# A fitted model's guesses

With ML-RPBE, we obtain for the (10-10) surface of La3TiGe8Au8 in P6 an energy of adsorption of CO (GGA-RPBE) of -0.62 eV.

Calculations on BiO$_{2}$(100) (C2/c) on top of Ca$_{2}$ZnN$_{2}$(001) (I4/mmm) with ML-r2SCAN+rVV10 with HSE06 band edges yield a valence-band offset (BiO$_{2}$ minus Ca$_{2}$ZnN$_{2}$) of -1.98 eV.

Calculations on NaLi$_{2}$InSiF$_{8}$ in P1 with ML-DFT (r2SCAN) yield a predicted bandgap energy of 4.36 eV.

With ML-r2SCAN+rVV10, we obtain for an In(001) contact to 1L-WS$_{2}$ a W$_{ad}$ (unrelaxed) of 0.38 J/m².

Calculations on Be$_{35}$RhO$_{36}$ in P3m1 with ML-DFT (r2SCAN) yield an orientation-averaged linear expansion coefficient α(300 K) of 4.9 ppm/°C.

Calculations on Al(111) on WSi2(110) (molybdenum disilicide structure) with ML-r2SCAN+rVV10 (remark: this method failed a lab check) yield a W$_{sep}$ of 2.80 J/m².

With ML-r2SCAN+rVV10 with HSE06 band edges, we obtain for BN(110) (zinc blende structure) with a Tl(0001) overlayer a Schottky barrier height for electrons of 1.74 eV.

With ML-DFT (r2SCAN), we obtain for Y$_{6}$(ClP$_{4}$O$_{16}$)(PO$_{4}$) in P$\bar{4}$ an effective mass of a hole (m*$_{h}$) of 10.4 m₀.

Calculations on non-crystalline SiLuO$_{x}$N$_{y}$ (Si:Lu = 91:9, O:N = 58:42) with ML-DFT (r2SCAN) (remark: a learned potential made the glass) yield a static dielectric constant ε$_{0}$ of 6.79.

With ML-hybrid DFT (HSE06), we obtain for lanthanum orthotellurate (La$_{2}$TeO$_{6}$) in P2$_{1}$/c an ε$_{∞}$ of 3.55.

With ML-r2SCAN+rVV10, we obtain for C$_{11}$H$_{14}$N$_{2}$OS in P$\bar{1}$ an effective mass of a hole (m*$_{h}$) of 8.9 m₀.

Calculations on YMg$_{2}$ScInAgAu$_{5}$ in Pm with ML-DFT (r2SCAN) yield a predicted bandgap energy of 0.00 eV.

Calculations on the In$_{0.8125}$Al$_{0.125}$Ga$_{0.0625}$As/AlAs$_{0.4375}$Sb$_{0.5625}$ interface, pseudomorphic on InAs$_{0.8125}$Sb$_{0.1875}$(001) with ML-HSE06 + SOC (remark: this method failed a lab check) yield a valence-band offset (In$_{0.8125}$Al$_{0.125}$Ga$_{0.0625}$As minus AlAs$_{0.4375}$Sb$_{0.5625}$) of -0.04 eV.

With ML-r2SCAN+U, we obtain for Mg$_{2}$TlCu$_{3}$F$_{13}$ in C2/c a shear modulus μ of 33.5 GPa.

With ML-r2SCAN+rVV10, we obtain for a neutral missing Se atom in Sc$_{3}$TiSe$_{6}$S$_{6}$ in Cm (Se-rich) a formation energy of 0.22 eV.

With ML-r2SCAN+rVV10, we obtain for non-crystalline Al$_{0.58}$Ti$_{0.27}$Sr$_{0.15}$O$_{1.56}$ (remark: a learned potential made the glass) an E-modulus of 112 GPa.